Surrogate-model predictions

We ran ML-r²SCAN on Zr migration by the vacancy mechanism in SiC (P63mc) (4H, on Si's site, paired with a vacancy of Si, charge -2) and found that its migration barrier is 3.54 eV.

When diffusion of the Ag_{Ge}-V_{Ge} complex in diamond-cubic Ge (Fd-3m, no. 227) (q=+1) is calculated with ML-predicted r²SCAN, the migration barrier is 0.94 eV.